Values estimated by a neural network for possibly hypothetical materials (not first-principles results):

With ML-r2SCAN, we obtain for the crystalline RuTi/a-ZrO2 interface (remark: a learned potential made the glass) a rigid work of separation of 3.98 J/m2. Calculations on P-3m1 Li2CeP2(0001) on P3121 Te(10-10) with ML-r2SCAN+rVV10 (remark: this method failed a lab check) yield a work of separation of 0.53 J/m2. Calculations on Li2CaGdSn2I5 (space group P-1) with ML-r2SCAN+rVV10 yield a shear modulus of elasticity of 9.2 GPa. Calculations on triclinic Sr3Zr2Ti(BO3)6 (space group P-1) with ML-HSE06 yield an estimated E_gap of 4.79 eV. With ML-HSE06 + SOC, we obtain for the gallium antimonide/InAs1−xPx (x = 0.75) heterojunction grown on InAs(110) (remark: this method failed a lab check) a conduction band lineup (second layer measured from the first layer) of -0.73 eV. With ML-r2SCAN, we obtain for a (110) slab of cubic Sr2AlAsO6 (space group Fm-3m) (from the bulk band edges) a VBM depth below vacuum of 6.85 eV. With ML-r2SCAN, we obtain for MgCoCu4 (space group Cmmm) a bulk modulus of 128 GPa. With ML-r2SCAN, we obtain for CrB on H-terminated diamond(111) an areal energy density of the interface of 2.49 J/m2. Calculations on amorphous 42.2Al2O3–30.2Ta2O5–27.6ZrO2 (mol%) with ML-r2SCAN (remark: a learned potential made the glass) yield a static dielectric constant of 14.1. With ML-HSE06, we obtain for triclinic C16H12Cl2OS (space group P1) an estimated E_gap of 3.62 eV. Calculations on monoclinic Zr3Co4As4 (space group Pm) with ML-r2SCAN yield a free-carrier plasma frequency of 1.07 eV. Calculations on a (10-1) slab of monoclinic Cs3InAs2 (space group P21/c) (from the bulk band edges) with ML-r2SCAN+rVV10 yield a VBM depth below vacuum of 2.14 eV. With ML-r2SCAN+rVV10 with HSE06 band edges, we obtain for zirconium diselenide monolayer on a silver(100) electrode (remark: this method failed a lab check) a Φ_Bn of 0.23 eV. With ML-r2SCAN, we obtain for Ni31Au40Sr29 metallic glass (remark: a learned potential made the glass; the modulus is about 15% above a fully relaxed glass's) a modulus of elasticity in tension of 45.4 GPa. With ML-r2SCAN, we obtain for orthorhombic Ba4Li3Mg2InP6 (space group Fmmm) a shear modulus of elasticity of 29.6 GPa. Calculations on Sr3SbCl3 (space group I4132) with ML-r2SCAN+rVV10 yield an enthalpy of formation of -2.26 eV per atom. With ML-HSE06, we obtain for a-Mg20Se71Ge9 (remark: a learned potential made the glass) an estimated E_gap (excl. tail states) of 2.40 eV. With ML-HSE06 + SOC, we obtain for the indium phosphide/InP1−xSbx (x = 0.3125) heterojunction grown on GaAs(001) (remark: this method failed a lab check) a conduction band lineup (second layer measured from the first layer) of -0.10 eV. Calculations on the Ca3SiO(100)/hexagonal gallium nitride (0001)B heterointerface, lattice match 2 with ML-r2SCAN+rVV10 with HSE06 band edges yield a valence band lineup (film measured from the substrate) of 2.57 eV. Calculations on orthorhombic Mg8Au3Sn2 (space group Cmmm) with ML-r2SCAN yield an estimated E_gap of 0.00 eV. Calculations on Si0.28125Ge0.71875/Si0.21875Ge0.78125 on Si(110) with ML-HSE06 + SOC (remark: this method failed a lab check) yield a valence band lineup (first layer measured from the second layer) of -0.06 eV. With ML-r2SCAN, we obtain for orthorhombic SrSiS3 (space group Pnma) a static k value of 11.0. With ML-r2SCAN with hybrid band edges, we obtain for the a-Nd2Ca2O5/germanium insulator-semiconductor interface (remark: a learned potential made the glass; this method failed a lab check; 4f levels left out) a conduction band offset (CBO, the insulator relative to the semiconductor) of 2.31 eV. Calculations on a (10-1) slab of monoclinic Sr2P7I (space group P21/m) with ML-r2SCAN yield a VBM depth below vacuum of 4.73 eV.